Surrogate-model predictions

{"compound": "2H-MoS2", "space_group": "P6_3/mmc, #194", "system": "Mn_Mo-C_S complex", "method": "ML-predicted HSE06", "binding energy for neutral defects (> 0 is attractive) [eV]": 0.52}